Rough figures, taken from calculations and perturbed at random

Within approximate hybrid DFT (HSE06), a pair made of an As dopant on a Si site and a Si vacancy defect in 4H-carborundum (remark: As_Si–v_Si(0) can rearrange into a lower defect; As_Si–v_Si can rearrange into a lower defect; v_Si can rearrange into a lower defect) is found to have a pairing energy for Fermi energy at mid-gap (positive means attraction) of -0.06 eV. Diffusion of interstitial F in zircon-type hafnium orthosilicate (q = -1) was studied in approximate DFT (r2SCAN), where its migration energy along [0 0 1] equals 0.08 eV. Within approximate hybrid DFT (HSE06), a pair made of a Cl dopant on a S site and H in an interstitial position in tungstenite (tungsten disulphide) in P63/mmc, no. 194 is found to have an acceptor ionization energy (0/-1) of 1.15 eV. A pair made of a F dopant on an O site and a Zr vacancy defect in HfZrO4 (hafnium zirconate) in Pc, no. 7 (chemically ordered alloy) was studied in approximate hybrid DFT (HSE06) (remark: F_O–v_Zr can rearrange into a lower defect; v_Zr can rearrange into a lower defect), where its pairing energy for F_O• + Vac_Zr′′ → (F_O–Vac_Zr)′ (positive means attraction) equals 0.85 eV.